Machine-learning estimates, not calculations

R32 Ni3S2(10-11) on P-3m1 CaZn2As2(10-11) was studied in ML-estimated r2SCAN+rVV10 (remark: this method failed a lab check: work of separation), where its work of separation equals 0.9 J/m². Within ML-estimated r2SCAN+rVV10, Ta$_{2}$C(10$\bar{1}$0) [P$\bar{3}$m1] with a TaB$_{2}$(10$\bar{1}$2) [P6/mmm] overlayer is found to have a work of separation of 5.6 J/m². Within ML-estimated r2SCAN+rVV10, Sr-ended SrSnO$_{3}$(010) (orthorhombic perovskite type) covered by Hf(0001) (remark: this method failed a lab check: a work of adhesion's change between two substrates) is found to have a work of separation of 1.7 J/m². Within ML-estimated r2SCAN+rVV10, TaSi$_{2}$(11$\bar{2}$1) (C40 type) covered by Sn(100) (remark: this method has passed no lab check, and failed one on pairs that react) is found to have a work of separation of 1.7 J/m². Within ML-estimated r2SCAN+rVV10, KBr(001) (rock salt type) covered by Ce(111) (remark: this method failed a lab check: a work of adhesion's change between two substrates) is found to have a work of separation of 0.4 J/m². Within ML-estimated r2SCAN+rVV10, V$_{3}$S(100) [I$\bar{4}$2m] with an In(110) [I4/mmm] overlayer is found to have a work of separation of 2.2 J/m². I-42d ZnSiAs2(100) on P4mm BaTiO3(100) was studied in ML-estimated r2SCAN+rVV10, where its work of separation equals 0.4 J/m². Within ML-estimated r2SCAN+rVV10, SiC(110) [F$\bar{4}$3m] with a Cu$_{6}$Sn$_{5}$(001) [C2/c] overlayer (remark: this method failed a lab check: work of separation) is found to have a work of separation of 2.1 J/m². Within ML-estimated r2SCAN+rVV10, ThO$_{2}$(110) [Fm$\bar{3}$m] with a BaSnO$_{3}$(110) [Pm$\bar{3}$m] overlayer is found to have a work of separation of 1.5 J/m². Within ML-estimated r2SCAN+rVV10, P-6m2 TaN(11-20) on Fm-3m NiSi2(111) is found to have a work of separation of 3 J/m². Within ML-estimated r2SCAN+rVV10, P63/mmc Ti2GaN(0001) on P-3c1 Mg4Nb2O9(0001) (remark: this method failed a lab check: work of separation) is found to have a work of separation of 3 J/m². I4/mmm BaO2(001) on Pnnm InS(100) was studied in ML-estimated r2SCAN+rVV10, where its work of separation equals 0.4 J/m². Within ML-estimated r2SCAN+rVV10, BaBr$_{2}$(001) [Pnma] with a HfH$_{2}$(101) [I4/mmm] overlayer (remark: this method failed a lab check: work of separation) is found to have a work of separation of 0.4 J/m². Within ML-estimated r2SCAN+rVV10, RbSmSe$_{2}$(10$\bar{1}$1) [R$\bar{3}$m] with a Mo(110) [Im$\bar{3}$m] overlayer (remark: this method failed a lab check: work of separation) is found to have a work of separation of 1.2 J/m². Within ML-estimated r2SCAN+rVV10, Ba$_{2}$ZnSb$_{2}$(110) [Ibam] with a TiSi$_{2}$(021) [Cmcm] overlayer (remark: this method failed a lab check: work of separation) is found to have a work of separation of 0.9 J/m². P4/nmm NdSF(001) on P-3m1 CaI2(0001) was studied in ML-estimated r2SCAN+rVV10, where its work of separation equals 0.2 J/m². Within ML-estimated r2SCAN+rVV10, Cu$_{3}$TaSe$_{4}$(110) [P$\bar{4}$3m] with a SrHg(110) [Pm$\bar{3}$m] overlayer (remark: this method failed a lab check: work of separation) is found to have a work of separation of 1.2 J/m². Within ML-estimated r2SCAN+rVV10, CuAl$_{2}$(101) [I4/mcm] with a TiSi$_{2}$(111) [Fddd] overlayer is found to have a work of separation of 2.7 J/m². Within ML-estimated r2SCAN+rVV10, Ta(100) [Im$\bar{3}$m] with a Ti$_{2}$AlN(10$\bar{1}$0) [P6$_{3}$/mmc] overlayer is found to have a work of separation of 2.5 J/m². Hf(0001) [P6$_{3}$/mmc] with an YCo$_{5}$(11$\bar{2}$1) [P6/mmm] overlayer was studied in ML-estimated r2SCAN+rVV10, where its work of separation equals 4.5 J/m². Within ML-estimated r2SCAN+rVV10, GeS(100) [Pnma] with a TiO$_{2}$(100) [P4$_{2}$/mnm] overlayer is found to have a work of separation of 0.4 J/m². TaS$_{2}$(0001) [P6$_{3}$/mmc] with an Ag(110) [Fm$\bar{3}$m] overlayer was studied in ML-estimated r2SCAN+rVV10, where its work of separation equals 1.3 J/m². PdTe(0001) [P6$_{3}$/mmc] with a LuS(100) [Fm$\bar{3}$m] overlayer was studied in ML-estimated r2SCAN+rVV10, where its work of separation equals 2.1 J/m². Cu(111) [Fm$\bar{3}$m] with a HgIn(10$\bar{1}$4) [R$\bar{3}$m] overlayer was studied in ML-estimated r2SCAN+rVV10, where its work of separation equals 2 J/m².